Estimates from a network trained on simulations.

At the ML-DFT-r2SCAN level, Ni5Pt4Al4 [#87] shows a 44 component of the elastic stiffness tensor in Voigt notation of 88.3 GPa.